Machine-learning estimates, not calculations

Th (111)/Co2FeAl (100) junction by surrogate r2SCAN+rVV10 -> separation work 4.22 J m-2
Pm-3n Nb3Au(110) on Pnma GdGaO3(100) by surrogate r2SCAN+rVV10 (remark: this method failed a lab check: work of separation) -> separation work 2.71 J m-2